Within ML-DFT-r2SCAN, CdAu$_2$F$_8$ (P2$_1$/c, no. 14) (at 300 K) is found to have a lattice thermal conductivity κ$_l$ in the absence of isotopic disorder of 1.17 W m-1 K-1.
Within ML-DFT-r2SCAN, Ca$_4$SiTe$_2$ (I$\bar{4}$2d, no. 122) (at 300 K) is found to have a lattice thermal conductivity κ$_l$ in the absence of isotopic disorder of 1.64 W m-1 K-1.
Within ML-DFT-r2SCAN, KAgP2O6 (P21/c) (at 300 K) is found to have a lattice thermal conductivity κ$_l$ in the absence of isotopic disorder of 0.85 W m-1 K-1.
Mg$_5$Sn$_2$SbAsP$_4$ (P$\bar{1}$, no. 2) was studied in ML-DFT-r2SCAN, where its direction-averaged phonon thermal conductivity of the isotopically pure crystal at 300 K from the Boltzmann transport equation with r2SCAN equals 2.60 W m-1 K-1.